Estimates for ideal, clean interfaces

In(101) [I4/mmm] with a Tc(10-11) [P63/mmc] overlayer / estimated r2SCAN+rVV10 / work of separation: 3.1 J/m²